# Neural-network predictions for materials that may not exist

compound  space group  system  theory  result
C4H4MnN8O2  P2_1/c  -  ML-r²SCAN+rVV10  zone-center wavenumber ν_LO of the highest longitudinal mode 3214 cm-1
CuYSi  P6_3/mmc  -  ML-r2SCAN  CIELAB lightness L* 75.4
Si3GaC2  P6_3/mmc  point defect V_Si^{0}, Si-rich chemical potentials  ML-r2SCAN  variation of the total magnetic moment -0.01 μB
ScSbGa  P4/nmm  -  ML-r2SCAN  R(650 nm) 50.4 %